At the ML-HSE06+SOC level, the InAs<sub>0.5625</sub>P<sub>0.4375</sub>/Cd<sub>0.25</sub>Mg<sub>0.75</sub>S heterojunction, pseudomorphic on In<sub>0.75</sub>Al<sub>0.25</sub>As(001) (remark: this method failed a lab check) shows a hole barrier from the first layer into the second of 1.68 eV.
According to ML-HSE06+SOC, the AlAs<sub>0.625</sub>Sb<sub>0.375</sub>/Al<sub>0.375</sub>Ga<sub>0.625</sub>Sb heterojunction, pseudomorphic on GaSb(110) (remark: this method failed a lab check) has a hole barrier from the first layer into the second of -0.49 eV.
According to ML-HSE06+SOC, Si0.1875Ge0.8125/AlAs on Si0.28125Ge0.71875(110) (remark: this method failed a lab check) has a hole barrier from the first layer into the second of 1.07 eV.
According to ML-HSE06+SOC, the In<sub>0.1875</sub>Al<sub>0.6875</sub>Ga<sub>0.125</sub>N/Al<sub>0.875</sub>Ga<sub>0.125</sub>N heterojunction, pseudomorphic on GaN(0001) (remark: this method failed a lab check) has a hole barrier from the first layer into the second of 0.20 eV.
At the ML-HSE06+SOC level, Al0.5Ga0.5As0.8125Sb0.1875/Ge on Si0.59Ge0.41(001) (remark: this method failed a lab check) shows a hole barrier from the first layer into the second of -0.56 eV.
At the ML-HSE06+SOC level, the Al<sub>0.4375</sub>Ga<sub>0.5625</sub>Sb/In<sub>0.1875</sub>Al<sub>0.3125</sub>Ga<sub>0.5</sub>Sb heterojunction, pseudomorphic on GaSb(001) (remark: this method failed a lab check) shows a hole barrier from the first layer into the second of -0.13 eV.
According to ML-HSE06+SOC, the Al<sub>0.25</sub>Ga<sub>0.75</sub>Sb/In<sub>0.5</sub>Al<sub>0.0625</sub>Ga<sub>0.4375</sub>As heterojunction, pseudomorphic on AlSb(001) (remark: this method failed a lab check) has a hole barrier from the first layer into the second of 0.27 eV.
According to ML-HSE06+SOC, the CdS/In<sub>0.875</sub>Ga<sub>0.125</sub>As<sub>0.6875</sub>P<sub>0.3125</sub> heterojunction, pseudomorphic on InP(110) (remark: this method failed a lab check) has a hole barrier from the first layer into the second of -1.35 eV.
According to ML-HSE06+SOC, GaAs0.4375Sb0.5625/In0.6875Ga0.3125P on GaAs(001) (remark: this method failed a lab check) has a hole barrier from the first layer into the second of 1.10 eV.
At the ML-HSE06+SOC level, In0.625Ga0.375As0.875Sb0.125/AlSb on AlAs0.375Sb0.625(001) (remark: this method failed a lab check) shows a hole barrier from the first layer into the second of -0.19 eV.
At the ML-HSE06+SOC level, the Ge/Si<sub>0.59375</sub>Ge<sub>0.3125</sub>Sb<sub>0.09375</sub> heterojunction, pseudomorphic on AlAs<sub>0.6875</sub>P<sub>0.3125</sub>(001) (remark: this method failed a lab check) shows a hole barrier from the first layer into the second of 0.43 eV.
At the ML-HSE06+SOC level, the GaAs/In<sub>0.25</sub>Al<sub>0.75</sub>As<sub>0.625</sub>P<sub>0.375</sub> heterojunction, pseudomorphic on GaAs(001) (remark: this method failed a lab check) shows a hole barrier from the first layer into the second of 0.53 eV.
At the ML-HSE06+SOC level, CdS0.1875Se0.8125/MgSe0.75Te0.25 on Zn0.625Cd0.375Se(001) (remark: this method failed a lab check) shows a hole barrier from the first layer into the second of 0.12 eV.
At the ML-HSE06+SOC level, the Hg<sub>0.25</sub>Cd<sub>0.6875</sub>Mg<sub>0.0625</sub>Se<sub>0.4375</sub>Te<sub>0.5625</sub>/In<sub>0.125</sub>Ga<sub>0.875</sub>As heterojunction, pseudomorphic on GaSb(001) (remark: this method failed a lab check) shows a hole barrier from the first layer into the second of -0.34 eV.
At the ML-HSE06+SOC level, the Zn<sub>0.6875</sub>Cd<sub>0.3125</sub>Se/Si<sub>0.8125</sub>Ge<sub>0.1875</sub> heterojunction, pseudomorphic on ZnSe<sub>0.75</sub>Te<sub>0.25</sub>(110) (remark: this method failed a lab check) shows a hole barrier from the first layer into the second of -0.99 eV.
According to ML-HSE06+SOC, the Al<sub>0.25</sub>Ga<sub>0.75</sub>As<sub>0.4375</sub>P<sub>0.5625</sub>/Al<sub>0.8125</sub>Ga<sub>0.1875</sub>P heterojunction, pseudomorphic on GaAs(001) (remark: this method failed a lab check) has a hole barrier from the first layer into the second of 0.48 eV.
According to ML-HSE06+SOC, ZnS0.625Se0.125Te0.25/Al0.625Ga0.375As0.375Sb0.625 on GaAs(001) (remark: this method failed a lab check) has a hole barrier from the first layer into the second of -1.30 eV.
According to ML-HSE06+SOC, the GaSb/AlAs<sub>0.25</sub>Sb<sub>0.75</sub> heterojunction, pseudomorphic on In<sub>0.25</sub>Ga<sub>0.75</sub>Sb(001) (remark: this method failed a lab check) has a hole barrier from the first layer into the second of 0.50 eV.
At the ML-HSE06+SOC level, the Zn<sub>0.75</sub>Mg<sub>0.25</sub>Se/GaAs<sub>0.875</sub>P<sub>0.125</sub> heterojunction, pseudomorphic on GaAs(001) (remark: this method failed a lab check) shows a hole barrier from the first layer into the second of -1.07 eV.
According to ML-HSE06+SOC, In0.125Ga0.875As/Al0.4375Ga0.5625As on Al0.0625Ga0.9375As(001) (remark: this method failed a lab check) has a hole barrier from the first layer into the second of 0.31 eV.
According to ML-HSE06+SOC, Zn0.25Cd0.75Se/MgSe0.75Te0.25 on AlAs0.5Sb0.5(110) (remark: this method failed a lab check) has a hole barrier from the first layer into the second of 0.23 eV.
According to ML-HSE06+SOC, InAs/Al0.5Ga0.5As0.375Sb0.625 on GaP(001) (remark: this method failed a lab check) has a hole barrier from the first layer into the second of -0.27 eV.
At the ML-HSE06+SOC level, the GaAs/In<sub>0.3125</sub>Ga<sub>0.6875</sub>As heterojunction, pseudomorphic on AlAs<sub>0.25</sub>Sb<sub>0.75</sub>(001) (remark: this method failed a lab check) shows a hole barrier from the first layer into the second of 0.09 eV.
According to ML-HSE06+SOC, In0.125Al0.3125Ga0.5625N/GaN on ZnO(0001) (remark: this method failed a lab check) has a hole barrier from the first layer into the second of -0.13 eV.